## VBiCa₂O₆ in P2₁/c, #14
ML-r2SCAN results
remark: without LO-TO splitting
maximum zone-center phonon frequency (no LO-TO splitting): 775 cm⁻¹